Estimates for ideal, clean interfaces

Q: What does ML-estimated r2SCAN+rVV10 give for P2_12_12_1 Ag2SiO3(011) on a Pnnm PtO2(110) substrate?
A: The work of separation is 1.16 J/m².

Q: What does ML-estimated r2SCAN+rVV10 give for Pm-3m TmIn3(110) on a P6_422 TaSi2(10-11) substrate?
A: The work of separation is 2.41 J/m².

Task: estimate the ML-estimated r2SCAN+rVV10 result for P6_3/mmc Nb2GaC(0001) on a P6_3/mmc Cr2AlC(10-10) substrate.
Answer: work of separation 3.25 J/m²

Q: What does ML-estimated r2SCAN+rVV10 give for Im-3m Mo(110) on a P-4m2 InGaAs2(112) [zincblende (110)] substrate (remark: this method failed a lab check: work of separation)?
A: The work of separation is 2.45 J/m².

Task: estimate the ML-estimated r2SCAN+rVV10 result for P6_3/mmc Ti2AlC(0001) on a P-3m1 SrMg2Bi2(0001) substrate (remark: this method failed a lab check: work of separation).
Answer: work of separation 2.2 J/m²

Q: What does ML-estimated r2SCAN+rVV10 give for P6_3/mmc PtSn(10-11) on a R-3m Bi(01-12) substrate?
A: The work of separation is 1.77 J/m².

Task: estimate the ML-estimated r2SCAN+rVV10 result for I4/mmm ZrAl3(001) on a R-3m Ba2NF(10-14) substrate (remark: this method failed a lab check: work of separation).
Answer: work of separation 1.58 J/m²

Task: estimate the ML-estimated r2SCAN+rVV10 result for R-3c LaAlO3(11-20) on a R-3c NdAlO3(10-14) substrate.
Answer: work of separation 3.64 J/m²

Q: What does ML-estimated r2SCAN+rVV10 give for Fd-3m Pd13Te3(100) on a Fm-3m YSe(100) substrate?
A: The work of separation is 2.41 J/m².

Task: estimate the ML-estimated r2SCAN+rVV10 result for P-3m1 PtSe2(0001) on P63/mmc Os(0001).
Answer: work of separation 1.67 J/m²

Task: estimate the ML-estimated r2SCAN+rVV10 result for I4/mcm Mo2B(001) on a Fm-3m Pt(110) substrate.
Answer: work of separation 5.4 J/m²

Q: What does ML-estimated r2SCAN+rVV10 give for Fm-3m Co2MnSi(111) on a C2/m Ni3Sn4(20-1) substrate?
A: The work of separation is 3.47 J/m².

Q: What does ML-estimated r2SCAN+rVV10 give for Pm-3m TaIr3(100) on P6/mmm TaB2(10-12)?
A: The work of separation is 5.17 J/m².

Task: estimate the ML-estimated r2SCAN+rVV10 result for Imm2 Cu2GeTe3(121) on a Fm-3m K2Se(111) substrate (remark: this method failed a lab check: work of separation).
Answer: work of separation 0.47 J/m²

Q: What does ML-estimated r2SCAN+rVV10 give for Al(001)/SrMoO3(110) (remark: this method has passed no lab check, and failed one on pairs that react)?
A: The work of separation is 1.96 J/m².

Q: What does ML-estimated r2SCAN+rVV10 give for Fd-3m LuIr2(111) on a Pm-3m ScPt(110) substrate?
A: The work of separation is 3.85 J/m².

Task: estimate the ML-estimated r2SCAN+rVV10 result for P6_3/mmc Lu(0001) on a Pm-3m LaPd3(100) substrate.
Answer: work of separation 4.34 J/m²

Task: estimate the ML-estimated r2SCAN+rVV10 result for F-43m CdS(100) on R-3m NaInSe2(10-14).
Answer: work of separation 0.65 J/m²

Q: What does ML-estimated r2SCAN+rVV10 give for Pnma LaCrO3(110) on a Fm-3m LiBr(100) substrate?
A: The work of separation is 0.45 J/m².

Q: What does ML-estimated r2SCAN+rVV10 give for Fm-3m ScSb(100) on a Fm-3m Ba2MgWO6(100) substrate (remark: this method failed a lab check: work of separation)?
A: The work of separation is 1.35 J/m².

Q: What does ML-estimated r2SCAN+rVV10 give for P6_3/mcm Ta5N6(0001) on a P-4m2 InGaSb2(100) [zincblende (110)] substrate (remark: this method failed a lab check: work of separation)?
A: The work of separation is 1.91 J/m².

Q: What does ML-estimated r2SCAN+rVV10 give for Ga(010)/YAlO3(100) (remark: this method failed a lab check: a work of adhesion's change between two substrates)?
A: The work of separation is 0.93 J/m².

Task: estimate the ML-estimated r2SCAN+rVV10 result for P4_2/mnm SnO2(101) on a R-3m CuRhO2(10-14) substrate.
Answer: work of separation 2.12 J/m²

Q: What does ML-estimated r2SCAN+rVV10 give for P6/mmm YGa2(11-20) on a Fm-3m K2SnCl6(111) substrate (remark: this method failed a lab check: work of separation)?
A: The work of separation is 1.06 J/m².

Task: estimate the ML-estimated r2SCAN+rVV10 result for P4/mmm TiAlN2(001) [rock salt (100)] on a F-43m TbNiSb(100) substrate (remark: this method failed a lab check: work of separation).
Answer: work of separation 2.14 J/m²

Task: estimate the ML-estimated r2SCAN+rVV10 result for Pm-3m SrTl(110) on Pm-3m PrCd(110).
Answer: work of separation 1.69 J/m²

Task: estimate the ML-estimated r2SCAN+rVV10 result for C2/c V2Se9(110) on F-43m AlAs(110).
Answer: work of separation 0.52 J/m²

Task: estimate the ML-estimated r2SCAN+rVV10 result for P6_3/mmc V2GaC(0001) on a P4_12_12 SiO2(101) substrate (remark: this method failed a lab check: work of separation).
Answer: work of separation 3.18 J/m²

Q: What does ML-estimated r2SCAN+rVV10 give for R-3m KErTe2(0001) on a P-3m1 CaCd2As2(0001) substrate?
A: The work of separation is 0.41 J/m².

Task: estimate the ML-estimated r2SCAN+rVV10 result for Cmcm Hf3AlN(010) on F-43m SiGe(110) (remark: this method failed a lab check: work of separation).
Answer: work of separation 3.71 J/m²

Q: What does ML-estimated r2SCAN+rVV10 give for P6_3/mmc Ti3Al(0001) on a F-43m AlAs(110) substrate (remark: this method failed a lab check: work of separation)?
A: The work of separation is 2.27 J/m².

Q: What does ML-estimated r2SCAN+rVV10 give for C2/m CoGe(001) on a P4/nmm LaSF(101) substrate (remark: this method failed a lab check: work of separation)?
A: The work of separation is 1.64 J/m².